Machine-learning estimates, not calculations

## orthorhombic NiSb2(101) with a cubic Ti3AlC(100) overlayer
ML-r2SCAN+rVV10 results
work of separation: 2.24 J/m²

## monoclinic CaAl4O7(110) with an orthorhombic YGe3(001) overlayer
ML-r2SCAN+rVV10 results
remark: this method failed a lab check: work of separation
work of separation: 1.7 J/m²